Rough figures, taken from calculations and perturbed at random.

The predicted E_seg (relative to bulk GaN) for Sc incorporated on Al or Ga sites at the Al₀.₂₅Ga₀.₇₅N/GaN(0001) heterojunction interface (0.95 × 10¹⁴ atoms per square centimeter), using approximate r2SCAN meta-GGA, is about 0.0 eV.
Density functional theory with approximate HSE06 hybrid DFT puts the impurity energy at the interface relative to the Si interior for Mg incorporated on Ge or Si sites at the boundary between the Si₀.₇₅Ge₀.₂₅ layer and the underlying Si(110) (1.19 × 10¹⁴ atoms per square centimeter) (remark: another sort of site lies lower; the alloy is an ordered stand-in) at -0.3 eV.
Within approximate HSE06 hybrid DFT, the impurity energy at the interface relative to the Ge interior for F as an interstitial at the interface of GaAs on Ge(110) (1.46×10¹⁴ per cm²) comes to about -0.26 eV.
Property: E_seg (relative to bulk InP); system: Si in place of Al or In at the interface of In0.5Al0.5As on InP(001) (0.72×10¹⁴ per cm²); approximate r2SCAN meta-GGA value: 0.0 eV.
For C in place of As at the interface of In0.25Ga0.75As on GaAs(001) (0.78×10¹⁴ per cm²), the E_seg (relative to bulk In₀.₂₅Ga₀.₇₅As) expected from approximate r2SCAN meta-GGA is about 0.1 eV.
Q: What is the approximate r2SCAN meta-GGA E_seg (relative to bulk In₀.₅Ga₀.₅P) for Sc in place of Ga or In at the interface of In0.5Ga0.5P on GaAs(001) (1.56×10¹⁴ per cm²)? A: 0.08 eV.
Q: What is the approximate r2SCAN meta-GGA E_seg (relative to bulk In₀.₅Ga₀.₅As) for In₀.₅Al₀.₅As on In₀.₅Ga₀.₅As(001) with Cu incorporated interstitially at the interface (1.44 × 10¹⁴ atoms per square centimeter)? A: about 0.04 eV.
Next is In₀.₅Al₀.₅As on In₀.₅Ga₀.₅As(001) with F incorporated interstitially at the interface (1.44 × 10¹⁴ atoms per square centimeter), where approximate r2SCAN meta-GGA puts the E_seg (relative to bulk In₀.₅Al₀.₅As) at -0.10 eV.
What does approximate HSE06 hybrid DFT give for the E_seg (relative to bulk Si₀.₅Ge₀.₅) of Zn incorporated on Ge or Si sites at the boundary between the Si₀.₅Ge₀.₅ layer and the underlying Si(111) (1.95 × 10¹⁴ atoms per square centimeter) (remark: the alloy is an ordered stand-in)? 0.06 eV.
